Estimates for ideal, clean interfaces

Fm-3m YSb(100) on Imma Zn2SnO4(001) [spinel (100)] was studied in estimated r2SCAN+rVV10 (remark: this method failed a lab check: work of separation), where its work of separation equals 1.5 J/m². Within estimated r2SCAN+rVV10, Ir2P(111) grown on ZrSiO4(100) (remark: this method failed a lab check: work of separation) is found to have a work of separation of 0.9 J/m². Within estimated r2SCAN+rVV10, ZnO(10-10) grown on Cs2S(001) is found to have a work of separation of 0.7 J/m². Ti2GaN(0001) grown on Ag2BaS2(0001) was studied in estimated r2SCAN+rVV10 (remark: this method failed a lab check: work of separation), where its work of separation equals 2.3 J/m². Within estimated r2SCAN+rVV10, ZnAl2O4(100) grown on NdB3O6(10-1) is found to have a work of separation of 1.8 J/m². Within estimated r2SCAN+rVV10, R-3m Bi(01-12) on R-3c Ga2O3(0001) (remark: this method failed a lab check: work of separation) is found to have a work of separation of 0.6 J/m². Within estimated r2SCAN+rVV10, TiSi(001) grown on Co2Al9(101) is found to have a work of separation of 3.4 J/m². Within estimated r2SCAN+rVV10, La2BiO2(103) grown on CaO(100) (remark: this method failed a lab check: work of separation) is found to have a work of separation of 0.7 J/m².